Formula & Space group & System & Method & Remark & Change in net magnetic moment [Bohr magnetons] \\
\hline
Na$_{6}$MnO$_{4}$ & P6$_{3}$mc & neutral $\mathrm{Va_{O}}$ center, under oxygen-rich conditions & ML-DFT-r2SCAN & - & 0.0 \\
ZnF$_{2}$ (zinc difluoride) & Fm$\bar{3}$m & neutral $\mathrm{Va_{F}}$ center, under fluorine-rich conditions & ML-DFT-r2SCAN & - & 1.0 \\
BeTaO$_{3}$ & Pm$\bar{3}$m & neutral $\mathrm{Va_{Be}}$ center, under beryllium-rich conditions & ML-DFT-r2SCAN & - & 0.0 \\
NbSe$_{2}$ (niobium(IV) selenide) & C2/m & neutral $\mathrm{Va_{Se}}$ center, under selenium-rich conditions & ML-r²SCAN+rVV10 & - & 0.0 \\
Mn$_{2}$MgO$_{3}$ & Pmmn & neutral $\mathrm{Va_{O}}$ center, under oxygen-rich conditions & ML-DFT-r2SCAN & - & 0.0 \\
triclinic As1 Dy3 Hg1 P16 Si1 & P$\bar{1}$ & neutral point defect Vac$_\text{As}$, μ_As at the As-rich limit & ML-DFT-r2SCAN & 4f moments left out & 0.6 \\
Ca4Ge4O11 & P1 & neutral Ge vacancy, Ge-rich & ML-DFT-r2SCAN & - & 0.0 \\
Ce$_{2}$MgZn$_{2}$Ge$_{2}$Au$_{5}$ & P6$_{3}$mc & neutral $\mathrm{Va_{Ge}}$ center, under germanium-rich conditions & ML-DFT-r2SCAN & - & 0.0 \\
YSc$_{2}$MgAu$_{4}$ & R$\bar{3}$m & neutral $\mathrm{Va_{Au}}$ center, under gold-rich conditions & ML-DFT-r2SCAN & - & 0.0 \\
ScN$_{4}$ & P4/mbm & neutral $\mathrm{Va_{N}}$ center, under nitrogen-rich conditions & ML-DFT-r2SCAN & - & 0.1 \\
Zr$_{2}$TiO$_{6}$ & Fddd & neutral $\mathrm{Va_{O}}$ center, under oxygen-rich conditions & ML-r²SCAN+U & - & 0.0 \\
MgSnO$_{3}$ (magnesium metastannate) & I4/mcm & neutral $\mathrm{Va_{O}}$ center, under oxygen-rich conditions & ML-DFT-r2SCAN & - & 0.0 \\
AlPS4 & P-1 & neutral S vacancy, S-rich & ML-DFT-r2SCAN & - & 0.0 \\
MnCoGe & P$\bar{6}$2m & neutral $\mathrm{Va_{Ge}}$ center, under germanium-rich conditions & ML-DFT-r2SCAN & - & 1.9 \\
BaAu$_{2}$ & Fd$\bar{3}$m & neutral $\mathrm{Va_{Au}}$ center, under gold-rich conditions & ML-DFT-r2SCAN & - & 0.0 \\
LiBiI$_{4}$ & I4$_{1}$/a & neutral $\mathrm{Va_{I}}$ center, under iodine-rich conditions & ML-DFT-r2SCAN & - & 1.0 \\